Output of a DFT surrogate for materials that may not exist

Task: estimate the ML-r2SCAN meta-GGA result for tetragonal V₄Si₅Zn [P4/mmm].
Answer: lowest principal unscreened plasma frequency 1.90 eV

Q: What does ML-r2SCAN meta-GGA give for orthorhombic Y₆BeMg₅ [Cmmm]?
A: The lowest principal unscreened plasma frequency is 2.84 eV.

Task: estimate the ML-r2SCAN meta-GGA result for orthorhombic Ta₂GeSi [Amm2].
Answer: lowest principal unscreened plasma frequency 3.30 eV

Task: estimate the ML-r2SCAN meta-GGA result for orthorhombic WPd₆Cu₅ [Cmmm].
Answer: lowest principal unscreened plasma frequency 2.89 eV